At the ML-r²SCAN level, Na4Zn (I41/a) shows a 400–700 nm absorption cross section per volume of a sphere in water in the small-particle limit of 48.3 μm²/μm³.
At the ML-r²SCAN level, CaCuMgSi<sub>2</sub> (Immm) shows a 400–700 nm absorption cross section per volume of a sphere in water in the small-particle limit of 12.1 μm²/μm³.
According to ML-r²SCAN, GaRuCoSi (P-1) has a 400–700 nm absorption cross section per volume of a sphere in water in the small-particle limit of 13.7 μm²/μm³.
According to ML-r²SCAN, PtAgTi<sub>2</sub> (P4/mmm) has a 400–700 nm absorption cross section per volume of a sphere in water in the small-particle limit of 18.8 μm²/μm³.
At the ML-r²SCAN level, Zn<sub>8</sub>AgAl<sub>3</sub> (R3m) shows a 400–700 nm absorption cross section per volume of a sphere in water in the small-particle limit of 5.45 μm²/μm³.
According to ML-r²SCAN, CaY (P4/mmm) has a 400–700 nm absorption cross section per volume of a sphere in water in the small-particle limit of 38.3 μm²/μm³.
At the ML-r²SCAN level, PdCoAl<sub>2</sub>Ti<sub>2</sub>Mg<sub>2</sub> (P4/mmm) shows a 400–700 nm absorption cross section per volume of a sphere in water in the small-particle limit of 14.3 μm²/μm³.
At the ML-r²SCAN level, Cu<sub>3</sub>GaTi<sub>6</sub>Mg<sub>2</sub> (P4/mmm) shows a 400–700 nm absorption cross section per volume of a sphere in water in the small-particle limit of 15.9 μm²/μm³.